Approximate values from a learned model for materials that may not exist (not first-principles results).

ML-r2SCAN+rVV10 with HSE06 band edges run on Bi2Te3 in R-3m, Zn on Te's site (remark: further charges may be stable) finished: transition level above valence band (0/-1) = 0.6 eV
ML-r2SCAN with HSE06 band edges run on Ag1 Cd1 Cu1 Se4 Si1 in I-4, #82, Be-for-Si substitution (remark: further charges may be stable) finished: transition level above valence band (0/-1) = 0.2 eV
ML-r²SCAN run on Ga2 O3 in C2/m, #12, Ni-for-Ga substitution (remark: further charges may be stable) finished: transition level above valence band (0/-1) = 2.1 eV
ML-r2SCAN+rVV10 with HSE06 band edges run on Cu2 Hg1 Se1 Si1 Te3 in Cm, #8, Li-for-Hg substitution (remark: further charges may be stable) finished: transition level above valence band (0/-1) = 0.0 eV
ML-HSE run on Mo1 S2 in P6_3/mmc, #194, N-for-S substitution (remark: further charges may be stable) finished: transition level above valence band (0/-1) = 0.2 eV
ML-HSE run on Cu1 In2 Pt2 Sb1 Zr3 in Cm, #8, Si-for-Sb substitution (remark: further charges may be stable) finished: transition level above valence band (0/-1) = 0.0 eV
ML-r2SCAN with HSE06 band edges run on ScFeN2 in R-3m, interstitial N (remark: further charges may be stable) finished: transition level above valence band (0/-1) = 0.9 eV
ML-r2SCAN with HSE06 band edges run on K1 La1 Na1 Nb1 O5 in P4/nmm, #129, Mo-for-Nb substitution (remark: further charges may be stable) finished: transition level above valence band (0/-1) = 4.6 eV
ML-r2SCAN+rVV10 with HSE06 band edges run on InGa2I3 in Cc, I on In's site (remark: further charges may be stable) finished: transition level above valence band (0/-1) = 0.7 eV
ML-r2SCAN with HSE06 band edges run on In4Sm2O9 in P21/c, C on O's site (remark: further charges may be stable; 4f levels left out) finished: transition level above valence band (0/-1) = 2.8 eV
ML-HSE run on AlAsH6 in R-3, H vacancy (remark: further charges may be stable) finished: transition level above valence band (0/-1) = 3.3 eV
ML-HSE run on orthorhombic SrZrO3 in Pnma, #62, N-for-O substitution (remark: further charges may be stable) finished: transition level above valence band (0/-1) = 2.1 eV
ML-HSE run on Ag1 Au31 S16 in R-3m, #166, N-for-S substitution (remark: further charges may be stable) finished: transition level above valence band (0/-1) = 0.7 eV
ML-DD-RSH-CAM run on Ga2 Ge3 O14 Sr4 in Pnnm, #58, Ga on the Ge site (remark: further charges may be stable) finished: transition level above valence band (0/-1) = 2.5 eV
ML-r2SCAN+rVV10 with HSE06 band edges run on Se in P3_121, #152, N at a substitutional site (remark: further charges may be stable) finished: transition level above valence band (0/-1) = 0.6 eV
ML-r2SCAN with HSE06 band edges run on Be1 Li1 P1 S4 in I-4, #82, S on the Li site (remark: further charges may be stable) finished: transition level above valence band (0/-1) = 1.8 eV
ML-r2SCAN with HSE06 band edges run on Mg2 O7 V2 in P2_1/c, #14, N-for-O substitution (remark: further charges may be stable) finished: transition level above valence band (0/-1) = 2.5 eV
ML-r2SCAN+rVV10 with HSE06 band edges run on Bi1 La1 S1 Te2 in Cm, #8, Nb-for-Te substitution (remark: further charges may be stable) finished: transition level above valence band (0/-1) = 0.8 eV
ML-HSE run on B2 Mg4 O7 in P2_1/c, #14, N-for-O substitution (remark: further charges may be stable) finished: transition level above valence band (0/-1) = 2.5 eV
ML-DD-RSH-CAM run on Mg1 O3 Si1 in C2/c, #15, interstitial Si (remark: further charges may be stable) finished: transition level above valence band (0/-1) = 7.1 eV
ML-r2SCAN+rVV10 with HSE06 band edges run on Ca1 F6 Sn2 in P-1, #2, As-for-Sn substitution (remark: further charges may be stable) finished: transition level above valence band (0/-1) = 2.9 eV
ML-r2SCAN with HSE06 band edges run on gamma-MnP4, Si-for-P substitution (remark: further charges may be stable) finished: transition level above valence band (0/-1) = 0.2 eV
ML-r2SCAN+rVV10 with HSE06 band edges run on Pd1 S2 Se1 Si1 in C2/m, #12, Se vacancy defect (remark: further charges may be stable) finished: transition level above valence band (0/-1) = 1.8 eV
ML-r2SCAN with HSE06 band edges run on Rb2Ce2MgI2O4 in C2, Se on O's site (remark: further charges may be stable) finished: transition level above valence band (0/-1) = 2.6 eV
ML-DD-RSH-CAM run on Ba2 O7 Si2 Zn1 in C2/c, #15, Au-for-Zn substitution (remark: further charges may be stable) finished: transition level above valence band (0/-1) = 4.9 eV
ML-r2SCAN with HSE06 band edges run on In2 Li2 S3 Se1 in C2, #5, In vacancy defect (remark: further charges may be stable) finished: transition level above valence band (0/-1) = 1.5 eV
ML-DD-RSH-CAM run on Al6 As6 Cs1 Sb3 Zn4 in I-42d, #122, Ni-for-Al substitution (remark: further charges may be stable) finished: transition level above valence band (0/-1) = 0.3 eV
ML-r2SCAN with HSE06 band edges run on In1 O3 Si1 in P-31m, #162, C-for-O substitution (remark: further charges may be stable) finished: transition level above valence band (0/-1) = 2.3 eV
ML-r2SCAN with HSE06 band edges run on ZnCO3 in R-3c, N on O's site (remark: further charges may be stable) finished: transition level above valence band (0/-1) = 2.6 eV
ML-r2SCAN+rVV10 with HSE06 band edges run on KHoZnTe3 in Cmcm, Mg on Ho's site (remark: further charges may be stable; 4f levels left out) finished: transition level above valence band (0/-1) = 0.2 eV
ML-r2SCAN with HSE06 band edges run on SrZnPF in P4/nmm, Nb on Zn's site (remark: further charges may be stable) finished: transition level above valence band (0/-1) = 1.7 eV
ML-HSE run on h-YInO3, Mg-for-In substitution (remark: further charges may be stable) finished: transition level above valence band (0/-1) = 0.9 eV